Surrogate-model predictions for possibly hypothetical materials

We ran ML-DFT (r2SCAN) on CaZrO3 (space group Pbam) (remark: without LO-TO splitting) and found that its maximum zone-center phonon frequency (no LO-TO splitting) is 789 cm⁻¹. We ran ML-hybrid DFT (HSE06) on HfTi3O8 (space group P2) (remark: without LO-TO splitting) and found that its maximum zone-center phonon frequency (no LO-TO splitting) is 841 cm⁻¹.